Estimated by a model fitted to DFT

When Fm-3m Ar(110) on I4/mmm Ba4Sb2O(001) is calculated with ML-estimated r2SCAN+rVV10, the separation work is 0.1 J m-2.
We ran ML-estimated r2SCAN+rVV10 on Pm-3n Mo3Si(111) on P4/mmm CoPt(101) and found that its separation work is 4.18 J m-2.
When P63mc MoN(11-20) on R-3c Ti2O3(01-12) is calculated with ML-estimated r2SCAN+rVV10, the separation work is 3.24 J m-2.
When trigonal La2O2Se(0001) with an orthorhombic Co2Si(101) overlayer is calculated with ML-estimated r2SCAN+rVV10 (remark: this method failed a lab check: work of separation), the separation work is 1.67 J m-2.
When Im-3 IrP3(100) on I41/a BaMoO4(001) is calculated with ML-estimated r2SCAN+rVV10, the separation work is 0.57 J m-2.
We ran ML-estimated r2SCAN+rVV10 on cubic VRh3(110) with a cubic NiMnSb(110) overlayer and found that its separation work is 3.71 J m-2.
We ran ML-estimated r2SCAN+rVV10 on orthorhombic Ca3VN3(001) with a hexagonal Ti(0001) overlayer (remark: this method failed a lab check: work of separation) and found that its separation work is 2.6 J m-2.
When cubic NaCl(100) with a cubic FeNi3(100) overlayer is calculated with ML-estimated r2SCAN+rVV10 (remark: this method failed a lab check: work of separation), the separation work is 0.43 J m-2.
When orthorhombic Hf3AlN(010) with a tetragonal SrGa4(103) overlayer is calculated with ML-estimated r2SCAN+rVV10, the separation work is 2.87 J m-2.
When cubic ScSe(100) with a cubic Mo(100) overlayer is calculated with ML-estimated r2SCAN+rVV10, the separation work is 2.21 J m-2.
When cubic HoS(100) with a hexagonal Ti5Si3(10-10) overlayer is calculated with ML-estimated r2SCAN+rVV10, the separation work is 2.3 J m-2.
When an AgMg(110)/rutile-type MgF2(101) stack is calculated with ML-estimated r2SCAN+rVV10 (remark: this method failed a lab check: a work of adhesion's change between two substrates), the ideal work of separation (W_sep) is 0.78 J m-2.
When cubic ZnTe(100) with a tetragonal BaNb4O6(001) overlayer is calculated with ML-estimated r2SCAN+rVV10 (remark: this method failed a lab check: work of separation), the separation work is 1.07 J m-2.
When a Pb(111)/zircon-type YPO4(100) stack is calculated with ML-estimated r2SCAN+rVV10 (remark: this method failed a lab check: a work of adhesion's change between two substrates), the ideal work of separation (W_sep) is 0.44 J m-2.
We ran ML-estimated r2SCAN+rVV10 on orthorhombic Sr2Ta2O7(010) with a cubic ZnSe(110) overlayer and found that its separation work is 0.75 J m-2.
When cubic BaSe(100) with a trigonal Ag2F(10-10) overlayer is calculated with ML-estimated r2SCAN+rVV10 (remark: this method failed a lab check: work of separation), the separation work is 1.09 J m-2.